Machine-learning estimates, not calculations

Calculations on an O–O defect pair (O<sub>i</sub>–O<sub>Si</sub>) in diamond cubic silicon in No. 227 with surrogate HSE06 yield a binding energy of the complex for (O<sub>Si</sub>-O<sub>i</sub>)<sup>••</sup> formed from O<sub>Si</sub><sup>••</sup> + O<sub>i</sub><sup>×</sup> (> 0 is attractive) of 1.03 eV.
Calculations on a Sn–Sn defect pair (SnY–SnY) in cubic yttrium oxide with ML-predicted HSE06 yield a binding energy of the complex for neutral pair from neutral constituents (> 0 is attractive) of 1.68 eV.
With estimated HSE06, we obtain for C on O's site next to C on O's site in rutile GeO2 in P42/mnm a binding energy of the complex for (C<sub>O</sub>-C<sub>O</sub>)<sup>••</sup> formed from C<sub>O</sub><sup>×</sup> + C<sub>O</sub><sup>••</sup> (> 0 is attractive) of 4.83 eV.
With surrogate HSE06, we obtain for a C–In defect pair (C<sub>i</sub>–In<sub>Hf</sub>) in m-hafnium oxide a binding energy of the complex for (In<sub>Hf</sub>-C<sub>i</sub>)′ formed from In<sub>Hf</sub>′ + C<sub>i</sub><sup>×</sup> (> 0 is attractive) of 0.33 eV.
Calculations on an Y–Ca defect pair (YIn–CaIn) in bixbyite indium oxide with ML-predicted HSE06 yield a binding energy of the complex for (Ca<sub>In</sub>-Y<sub>In</sub>)<sup>×</sup> formed from Ca<sub>In</sub><sup>×</sup> + Y<sub>In</sub><sup>×</sup> (> 0 is attractive) of 0.09 eV.
With estimated HSE06, we obtain for Al on Ga's site next to interstitial Cl in zinc-blende GaAs in F-43m a binding energy of the complex for (Al<sub>Ga</sub>-Cl<sub>i</sub>)′ formed from Al<sub>Ga</sub><sup>×</sup> + Cl<sub>i</sub>′ (> 0 is attractive) of 0.29 eV.
With surrogate HSE06, we obtain for a vacancy of O next to interstitial C in α-Al2O3 in R-3c a binding energy of the complex for neutral pair from neutral constituents (> 0 is attractive) of 2.8 eV.
Calculations on a N–Ga defect pair (NB–GaB) in h-boron nitride in No. 194 with ML-predicted HSE06 yield a binding energy of the complex for (Ga<sub>B</sub>-N<sub>B</sub>)<sup>••</sup> formed from Ga<sub>B</sub><sup>×</sup> + N<sub>B</sub><sup>••</sup> (> 0 is attractive) of 0.69 eV.
Calculations on an Y–Se defect pair (YW–SeS) in tungstenite (tungsten disulfide) in No. 194 with estimated HSE06 yield a binding energy of the complex for neutral pair from neutral constituents (> 0 is attractive) of 0.12 eV.
Calculations on a Sn–Ga defect pair (SnAl–GaAl) in 2H-aluminum nitride with ML-estimated HSE06 yield a binding energy of the complex for (Ga<sub>Al</sub>-Sn<sub>Al</sub>)′ formed from Ga<sub>Al</sub><sup>×</sup> + Sn<sub>Al</sub>′ (> 0 is attractive) of 0.06 eV.
With ML-HSE06, we obtain for a Co–F defect pair (Co<sub>i</sub>–F<sub>N</sub>) in wurtzite gallium nitride a binding energy of the complex for Fermi energy at the valence band edge (> 0 is attractive) of -1.94 eV.
With estimated HSE06, we obtain for Cd on Si's site next to interstitial Li in β-Si3N4 in P63/m a binding energy of the complex for Fermi energy at the conduction band edge (> 0 is attractive) of -0.21 eV.
With ML-predicted HSE06, we obtain for a Na–Be defect pair (NaHf–BeSi) in zircon-type hafnium silicate a binding energy of the complex for neutral pair from neutral constituents (> 0 is attractive) of 1.35 eV.
With estimated HSE06, we obtain for a S–N defect pair (SSi–NSi) in 4H-silicon carbide a binding energy of the complex for (N<sub>Si</sub>-S<sub>Si</sub>)<sup>•••</sup> formed from N<sub>Si</sub><sup>•</sup> + S<sub>Si</sub><sup>••</sup> (> 0 is attractive) of -0.59 eV.
Calculations on a Na–Y defect pair (Na<sub>i</sub>–Y<sub>Zn</sub>) in sphalerite (zinc sulfide) with surrogate HSE06 yield a binding energy of the complex for (Y<sub>Zn</sub>-Na<sub>i</sub>)<sup>×</sup> formed from Y<sub>Zn</sub>′ + Na<sub>i</sub><sup>•</sup> (> 0 is attractive) of 0.75 eV.
Calculations on a S–In defect pair (SO–InZr) in monoclinic zirconia in No. 14 with ML-predicted HSE06 yield a binding energy of the complex for Fermi energy at the conduction band edge (> 0 is attractive) of 0.55 eV.
Calculations on a B–As defect pair (BSi–AsSi) in alpha-quartz silica with ML-HSE06 yield a binding energy of the complex for Fermi energy at the conduction band edge (> 0 is attractive) of -0.58 eV.
Calculations on a Fe–Be defect pair (Fe<sub>i</sub>–Be<sub>C</sub>) in carbon in No. 227 with ML-HSE06 yield a binding energy of the complex for (Be<sub>C</sub>-Fe<sub>i</sub>)<sup>•</sup> formed from Be<sub>C</sub><sup>×</sup> + Fe<sub>i</sub><sup>•</sup> (> 0 is attractive) of 4.53 eV.
Calculations on a Ta–C defect pair (TaZn–CO) in wurtzite zinc oxide in No. 186 with ML-predicted HSE06 yield a binding energy of the complex for neutral pair from neutral constituents (> 0 is attractive) of 2.27 eV.
With estimated HSE06, we obtain for a vacancy–Ga defect pair (VIn–GaIn) in zinc blende indium phosphide a binding energy of the complex for neutral pair from neutral constituents (> 0 is attractive) of 0.1 eV.
Calculations on a Be–Ga defect pair (Be<sub>i</sub>–Ga<sub>O</sub>) in cubic scandium oxide in No. 206 with ML-estimated HSE06 yield a binding energy of the complex for (Ga<sub>O</sub>-Be<sub>i</sub>)<sup>•••••••</sup> formed from Ga<sub>O</sub><sup>•••••</sup> + Be<sub>i</sub><sup>••</sup> (> 0 is attractive) of -1.76 eV.
With estimated HSE06, we obtain for an Y–P defect pair (YHf–PO) in ordered Hf<sub>0.5</sub>Zr<sub>0.5</sub>O<sub>2</sub> in No. 7 (long-range-ordered alloy) a binding energy of the complex for neutral pair from neutral constituents (> 0 is attractive) of 2.5 eV.
Calculations on Sn on Ga's site next to interstitial Sb in zinc-blende GaSb in F-43m with ML-estimated HSE06 yield a binding energy of the complex for Fermi energy at the conduction band edge (> 0 is attractive) of 0.38 eV.
With surrogate HSE06, we obtain for a Cu–Si defect pair (Cu<sub>i</sub>–Si<sub>O</sub>) in rutile (titanium dioxide) a binding energy of the complex for (Si<sub>O</sub>-Cu<sub>i</sub>)<sup>•••••••</sup> formed from Si<sub>O</sub><sup>••••••</sup> + Cu<sub>i</sub><sup>•</sup> (> 0 is attractive) of 0.29 eV.
With ML-estimated HSE06, we obtain for a Sc–Sb defect pair (ScBe–SbBe) in bromellite (beryllium oxide) a binding energy of the complex for (Sb<sub>Be</sub>-Sc<sub>Be</sub>)′′ formed from Sb<sub>Be</sub>′ + Sc<sub>Be</sub>′ (> 0 is attractive) of 1.67 eV.
Calculations on a Li–Be defect pair (Li<sub>i</sub>–Be<sub>i</sub>) in sphalerite zinc selenide with estimated HSE06 yield a binding energy of the complex for (Be<sub>i</sub>-Li<sub>i</sub>)<sup>•••</sup> formed from Be<sub>i</sub><sup>••</sup> + Li<sub>i</sub><sup>•</sup> (> 0 is attractive) of -0.7 eV.
With surrogate HSE06, we obtain for a N–Cu defect pair (NO–CuZr) in zircon (ZrSiO<sub>4</sub>) a binding energy of the complex for (Cu<sub>Zr</sub>-N<sub>O</sub>)′′′′ formed from Cu<sub>Zr</sub>′′′ + N<sub>O</sub>′ (> 0 is attractive) of -1.09 eV.